| crystal | functional | free energy of segregation to grain boundaries [eV] |
|---|---|---|
| Se in Ag at 700 K | ML-r2SCAN | -0.31 |
| H impurity in Pd at T = 800 K | ML-r2SCAN | -0.10 |